crystal & theory & valence band offset ΔEv (positive if lower in InP) [eV] \\
\hline
Pnma BiCuS2(001) on F-43m InP(100), fit 4 & ML-r²SCAN+rVV10 with HSE06 band edges & -0.54 \\